Neither calculated nor measured, every value below is a machine-learned model's estimate of what the named method would find. Some random noise has been added.

Q: What is the ML-estimated r2SCAN best-site segregation energy for the Lu (hcp)/Si (100) heterointerface hosting Zn on a host lattice site (remark: an idealized interface)? A: -2.0 eV.
The ML-estimated r2SCAN prediction for the best-site segregation energy (interface minus semiconductor interior) of Fe at an interstitial site at the interface of ZrMo2 on Si (100) (remark: an idealized interface) is -2.30 eV.
Evaluating the segregation energy per atom (most stable interface position minus a position inside the semiconductor) for Zn on the Si sublattice at the W/SiGe (110) interface (remark: an idealized interface) with ML-estimated r2SCAN gives -0.63 eV.
If you need the segregation energy (energy change on moving the dopant from inside the semiconductor to its most stable interface site) for Cu at an interstitial site at the boundary between Si (110) and a film of W (bcc) (remark: an idealized interface), ML-estimated r2SCAN gives -1.3 eV.
Question: For the Sn-on-Si substitution at the boundary between SiGe (100) and a film of Tl (remark: an idealized interface), what is the segregation energy per dopant atom in ML-estimated r2SCAN? Answer: -0.3 eV.
Q: What is the ML-estimated r2SCAN solute segregation energy (energy with the dopant at its preferred interface site less that with it in the semiconductor) for Se on a host lattice site at the interface of Ge (100) with an overlayer of ScSi (remark: an idealized interface)? A: -3.0 eV.
For the Cu interstitial at the buried interface of FeCo2Si-covered Si (110) (remark: an idealized interface), we find the ML-estimated r2SCAN dopant segregation energy (positive if the dopant prefers the semiconductor interior to every interface site) to be about -2.1 eV.
With ML-estimated r2SCAN, the interface segregation energy (lowest-energy interface site minus semiconductor bulk site) for the H interstitial at an interface site in the Al/Si (111) stack (remark: an idealized interface) is -0.69 eV.
Estimated segregation energy for Sn at a site normally held by Si placed at the Zr3In-on-Si (100) interface (remark: an idealized interface) (ML-estimated r2SCAN): about -0.3 eV.
According to ML-estimated r2SCAN, the solute segregation energy (energy with the dopant at its preferred interface site less that with it in the semiconductor) for the Ru interstitial in the interfacial region of Pd (fcc)/SiGe (110) (remark: an idealized interface) equals -2.4 eV.
If you need the segregation energy per dopant atom for the Be/Si (110) heterointerface hosting an interstitial Au atom (remark: an idealized interface), ML-estimated r2SCAN gives -1.8 eV.
The value we adopt for the ML-estimated r2SCAN segregation energy (best interface site versus semiconductor bulk, negative values favour pile-up) of an interface between Ni3Sb and Si (100) containing interstitial Zr (remark: an idealized interface) is -2.6 eV.
With exchange and correlation described by ML-estimated r2SCAN, the segregation energy (final minus initial energy as the dopant leaves the semiconductor interior for the best interface site) for H at an interstitial site in the interfacial region of La5Si3 (relaxed from COD 1531377)/Ge (100) (remark: an idealized interface) is -1.7 eV.
Applied to the H_i defect located at the SiGe (110)/TiPt8 boundary (remark: an idealized interface), ML-estimated r2SCAN gives the interface segregation energy (lowest-energy interface site minus semiconductor bulk site) as about -0.9 eV.
For reference, the ML-estimated r2SCAN segregation energy (negative when the best interface site is more stable than a site inside the semiconductor) for interstitial S at the interface that Ge (110) forms with Yb (fcc) (remark: an idealized interface) is about -4.6 eV.
What does ML-estimated r2SCAN give for the dopant segregation energy (best interface site relative to the semiconductor interior, negative if the interface is preferred) of an interstitial Fe atom at an interface site in the a-Ta0.7Ga0.3O2.2/Si (100) stack (remark: an idealized interface; a learned potential made the glass)? 0.1 eV.
If you need the interface segregation energy for a substitutional C atom at the interface of TaCr2 on Si (111) (remark: an idealized interface), ML-estimated r2SCAN gives -0.24 eV.
With the ML-estimated r2SCAN functional, the segregation energy per atom (most stable interface position minus a position inside the semiconductor) for an extra vanadium atom between lattice sites sitting between the Er3Si5 film and the Ge (110) surface (remark: an idealized interface) works out to -2.9 eV.
